Learned estimates of DFT results for known or invented materials

TaRb3Te2Se2 (No. 13) by ML-r2SCAN and r2SCAN+rVV10 → electronic dielectric constant 4.1
Ir2NiS4 (No. 227) by ML-r2SCAN → bulk modulus B0 129 GPa
IrP3(100) [Im-3] covered by ScB12(100) [Fm-3m] by ML-r2SCAN+rVV10 (remark: this method failed a lab check) → separation work 2.5 J/m^2
Lu2Pb2O7 (No. 12) by ML-HSE06 → electronic dielectric constant 4.1
InSc2F9(010) surface (No. 12), from the bulk band edges by ML-r2SCAN → VBM depth below vacuum 11.0 eV
Mg2SeS (I-42d), (102) surface by ML-r2SCAN+rVV10 → VBM depth below vacuum 6.5 eV
Ti6Ge (No. 176) by ML-r2SCAN (remark: without LO-TO splitting) → ω_max(Γ) 295 cm^-1
C14H10FNOS (P-1) by ML-r2SCAN+rVV10 → electron band mass 6 m_e
In4Mg2SeS7 (No. 8), neutral magnesium-site vacancy, Mg-rich regime by ML-HSE06 → E_form 5.0 eV
Co14B3Pd7Pt6 (No. 8) by ML-r2SCAN → estimated VBM–CBM gap 0.0 eV
AlxGa1−xAs (x = 0.4375)/AlAs1−xPx (x = 0.1875) heterojunction (substrate: Si0.75Ge0.25(001)) by ML-HSE06 with spin–orbit coupling (remark: this method failed a lab check) → VBO (Al0.4375Ga0.5625As relative to AlAs0.8125P0.1875) 0.5 eV
Au2Pb contact to Si(110) by ML-r2SCAN with HSE06 band edges (remark: this method failed a lab check) → ΦBn 0.7 eV
ZnMg4 (No. 139) by ML-r2SCAN → unscreened plasma frequency 7.8 eV
Mn3SnLi2O8(01-12) surface (No. 166), from the bulk band edges by ML-HSE06 → VBM depth below vacuum 6.0 eV
SmAgSe2 (P-421m) by ML-HSE06 (remark: 4f levels left out) → estimated VBM–CBM gap 1.8 eV
Fe3Al(110) [Fm-3m] covered by MgSe(100) [Fm-3m] by ML-r2SCAN+rVV10 (remark: this method failed a lab check) → separation work 1.4 J/m^2